crystal; symmetry; functional; remark; highest zone-center phonon [cm⁻¹]
Ba2Ge3O8; C2/m; ML-r2SCANh; without LO-TO splitting; 727
TiRu3O8; Immm; ML-DFT (r2SCAN); without LO-TO splitting; 735
BrHoO3Se; Pnma; ML-DFT (r2SCAN); without LO-TO splitting; 878
CuPbSe3Tm; Pnma; ML-HSEsol; without LO-TO splitting; 202
Al2GaIn3S15Zn6; P31m; ML-DFT (r2SCAN); without LO-TO splitting; 482
Al6C5N26Si20; P2_1; ML-DFT (r2SCAN); without LO-TO splitting; 1036
AsGeMn; P1; ML-DFT (r2SCAN); without LO-TO splitting; 268
Cs3Ti2(CO3)3Cl; C2/m; ML-DFT (r2SCAN); without LO-TO splitting; 1648
Hg3Mg2S4Se4Zn3; Pm; ML-DFT (r2SCAN); without LO-TO splitting; 351
N4Si2W; R3m; ML-r2SCANh; without LO-TO splitting; 1023
Sc3CuRhO6; C2/c; ML-PBEsol+U; without LO-TO splitting; 653
AgCrHfTe4; Imma; ML-DFT (r2SCAN); without LO-TO splitting; 220